Surrogate-model predictions (not first-principles results)

Compound & Space group & System & Theory & Remark & Result \\
\hline
Fr$_{2}$Rb$_{4}$Ti$_{3}$Te$_{9}$ & C2/c & - & ML-HSE & - & predicted band gap 1.84 eV \\
In$_{4}$GaN$_{5}$ & I$\bar{4}$ & - & ML-HSE & - & predicted band gap 0.84 eV \\
Ta$_{5}$Mo$_{4}$Si & R3m & (01$\bar{1}$8) surface & an ML model of the study of adsorption in HSE06+D4 (starting from r2SCAN's structures) & - & adsorption energy of CO by HSE06+D4 -2.94 eV \\
Ba$_{5}$Sr$_{3}$CaZn$_{4}$ & P4/m & - & ML-r²SCAN & - & shear modulus 8.8 GPa \\
MgP$_{2}$ & C2/c & - & ML-GW (G₀W₀@r2SCAN) & - & predicted band gap 1.90 eV \\
LaScO$_{3}$/La$_{0.5}$Bi$_{0.5}$ScO$_{3}$ interface, strained to NdScO$_{3}$ (001) & - & - & an ML model of a dielectric-dependent hybrid+SOC & this method failed a lab check & hole barrier from the first layer into the second -0.81 eV \\
Ag$_{2}$CuO$_{4}$ & I4$_{1}$/a & (001) surface & ML-r2SCAN+U+rVV10 & - & ionization energy 6.66 eV \\
Mg$_{3}$MnO$_{4}$ & P4/mmm & - & ML-r²SCAN & - & predicted band gap 2.17 eV \\
RbMgF$_{3}$·6H$_{2}$O & C2/c & - & ML-r²SCAN & - & hole mass 20.6 m_e \\
amorphous Si0.8Y0.2O1.9 on 4H-SiC & - & - & ML-r2SCAN with hybrid band edges & a learned potential made the glass; this method failed a lab check & electron barrier 2.42 eV \\
LaCu$_{2}$ on AlGaN$_{2}$(000$\bar{1}$) & - & - & ML-r²SCAN & - & interface energy 0.42 J/m² \\
ScSb$_{2}$ & I4/mmm & - & ML-r2SCAN, quasi-harmonic to first order & - & mean linear thermal expansion at 300 K by r2SCAN 15.5 10⁻⁶/K \\
I-42m Ag2BaGeS4(110) on Fm-3m Rb2PtCl6(111) & - & - & ML-r2SCAN+rVV10 & this method failed a lab check & work of separation 0.37 J/m² \\
U$_{2}$Re$_{5}$C$_{2}$N$_{4}$ & Pbam & - & ML-r²SCAN & - & predicted band gap 0.00 eV \\
V solute in Al at 700 K & - & - & ML-r²SCAN & - & free energy of segregation to grain boundaries -0.22 eV \\
BiCdO$_{2}$Br & P2$_{1}$/m & (11$\bar{1}$) surface & ML-r²SCAN & - & ionization energy 6.40 eV \\
MgCd3Te4 & Amm2 & I on Te's site & an ML model of the study of a defect (r2SCAN+rVV10, against HSE06's band edges, with one trapped carrier's self-interaction removed) & further charges may be stable & defect's formation energy in mid-gap, under the growth that favours it 0.19 eV \\
In$_{0.125}$Al$_{0.875}$As/In$_{0.25}$Ga$_{0.75}$P interface, strained to InP (001) & - & - & ML-HSE06+SOC & this method failed a lab check & electron barrier from the first layer into the second -0.20 eV \\
HfCr$_{6}$Ge$_{6}$ & P6/mmm & - & ML-r²SCAN & - & formation energy -0.09 eV/atom \\
ZrAl & Cmcm & (021) surface & ML-r2SCAN+rVV10 & - & surface energy 2.08 J/m2 \\
hexagonal Pt$_{2}$B(0001)/orthorhombic ZrO$_{2}$(100) contact & - & - & ML-r2SCAN+rVV10 with HSE06 band edges & this method failed a lab check & electron barrier 1.70 eV \\
amorphous Ge–Al–Ti–B–O (14.5 at.% Ge, 9.9 at.% Al, 8.2 at.% Ti, 2.8 at.% B and 64.5 at.% O) & - & - & ML-r2SCAN+rVV10 & a learned potential made the glass & density 3.61 g/cm³ \\
Li$_{8}$YLu$_{7}$Sn$_{8}$ & Cc & pair of Li_Sn and Sn_Li antisite defects, charge: 0 & ML-r²SCAN & - & energy to exchange two nearby atoms 1.71 eV \\
AgAuZn$_{2}$ & Fm$\bar{3}$m & (110) surface & ML-r²SCAN & - & work function 4.73 eV \\